ML-r2SCAN with HSE06 band edges predicts that an O vacancy defect in tetragonal Ba₃TiO₅ in I4/mcm, #140 (growth conditions most conducive to defect formation) (remark: further charges may be stable) has a formation energy with Fermi level in mid gap of -1.29 eV.
ML-r2SCAN gives monoclinic BaMnZn in P2₁/c, #14 a plasma frequency of 1.53 eV.